Estimates from a network trained on simulations for possibly hypothetical materials:

With ML-DFT-r2SCAN, we obtain for the interchange of one Sn atom and one Si atom in ordered TiSn0.5Si0.5 [No. 11] (charge: 0) a total energy change on exchanging the positions of two nearby atoms of 0.61 eV.

Calculations on the Cd (0001)/single-layer Sb2Te3 contact with ML-r²SCAN+rVV10 with HSE06 band edges (remark: this method failed a lab check) yield an Ec − EF at the interface of -0.31 eV.

Calculations on the (112) surface plane of Ti5PdPt2 [No. 115] with ML-DFT-r2SCAN yield a work function Φ of 3.89 eV.

With an ML model of the study of a defect (r²SCAN+rVV10, against HSE06's band edges), we obtain for hydrogen in an interstitial position (H_{i}) in Bi4As2S3 [No. 164] (remark: further charges may be stable) a defect formation energy E_f (EF at midgap, most favorable chemical potentials) of 0.52 eV.

With ML-DFT-r2SCAN, we obtain for the (001) surface plane of Cs5Ba3Mn2Ga10O30 [No. 121] a surface energy of 0.54 J m-2.

With ML-DFT-r2SCAN, we obtain for crystalline TaC deposited on a-Al2O3 (remark: a learned potential made the glass; this method failed a lab check) a WF_eff of 3.80 eV.

Calculations on MgZr2Ir9 [No. 123] with ML-DFT-r2SCAN yield an unscreened plasma frequency of 5.08 eV.

Calculations on the (-113) surface plane of Ca4GeN4 [No. 2] (from the bulk band edges) with ML-DFT-HSE06 yield a VBM depth below vacuum of 3.55 eV.